# Values estimated by a neural network for real and hypothetical materials (not first-principles results)

CaIn2Ge4Se5 (P3, #143) | ML-r2SCAN+rVV10 and r2SCAN | combined IR intensity of all vibrational modes: 3091 km/mol
YIrPd2 (P4/mmm, #123) | ML-DFT (r2SCAN) | reflectance (λ = 550 nm): 49.5 %
Mg3Au3Mo8 (Immm, #71) | ML-DFT (r2SCAN) | spectral width of the hyperbolic regime: 0.000 eV
Ca3YbSn20Ir4 (P-3, #147) | ML-DFT (r2SCAN) | imaginary part of the interband dielectric function at 2 eV: 30.2
PTe (P21/c, #14) | ML-r2SCAN+rVV10 | elastic stiffness C12: 9 GPa
MgBeGe2P4 (I-4, #82) | ML-r2SCAN shifted to the HSE06 gap | RI (long-wavelength limit): 3.00
α-Ta3Ge | ML-DFT (PBEsol) | electronic density of states at the Fermi level N(EF): 0.64 per eV per atom
RuAl (110)–antifluorite-structured Na2O (111) interface | ML-r2SCAN+rVV10 (remark: this method failed a lab check) | work of adhesion (limited to the metal's work of cohesion): 0.60 J m⁻²
K3Eu3Cr6O14 (C2/c, #15) | ML-DFT (r2SCAN) | bulk modulus: 119 GPa
hexagonal NbGe2 (0001) deposited on monoclinic Ni3Sn4 (20-1) | ML-r2SCAN+rVV10 | shortest interfacial contact distance: 2.38 Å
LaScMgIn (F-43m, #216) | ML-DFT (r2SCAN) | imaginary part of the interband dielectric function at 3 eV: 12.4
Y5Ga5Pb13W9 (Cm, #8) | ML-DFT (r2SCAN) | volume-normalised absorption cross-section of a small spherical particle in water over 400–700 nm: 10.2 μm²/μm³
Rh2Pd3Bi4 (Pmm2, #25) | ML-r2SCAN+rVV10 | imaginary part of the interband dielectric function at 3 eV: 13.3
Ca2Cu2SbAs (P-6m2) | ML-r2SCAN+rVV10 | imaginary part of the dielectric constant at a wavelength of 633 nm: 16.1
Cs3CrF7 (P21) | ML-r2SCAN+U and HSE06 | intensity of the strongest IR band: 613 km/mol
C6H8Cl2N4 (C2/c, #15) | ML-r2SCAN+rVV10 shifted to the HSE06 gap | Δn (long-wavelength limit): 0.29
TaFPd (Cmcm, #63) | ML-DFT (r2SCAN) | CIELAB lightness L*: 73.3
Li6CrF12 (P-1, #2) | ML-DFT (r2SCAN) | tensile modulus: 54 GPa
Y2Pt6GeAs (C2/m, #12) | ML-DFT (r2SCAN) | imaginary part of the interband dielectric function at 3 eV: 13.3
Bi4As2S3 (Cm, #8) | ML-r2SCAN+rVV10 | average volume per atom: 27.2 Å³/atom
Pb2Zr3S8 (C2/m, #12) | ML-r2SCAN+rVV10 | vibrational free energy F_vib at T = 200 K: 8.7 meV/atom
CeBiO3 (P21/c, #14) | ML-r2SCAN+U | energy separation to the next conduction band of the same spin: 0.04 eV
SrZnGa2Si (Imm2, #44) | ML-DFT (r2SCAN) | volume-normalised absorption cross-section of a small spherical particle in water over 400–700 nm: 9.8 μm²/μm³
Mn2Fe2Co2IrRu (Fm-3m, #225) | ML-DFT (r2SCAN) | Fermi-level spin polarization: 33 %